# Approximate values from a learned model for real and hypothetical materials (not simulated directly)

With ML-r²SCAN+U, we obtain for VNbLaCaO6 in Pc a maximum atomic magnetic moment μ_max of 2.05 μB.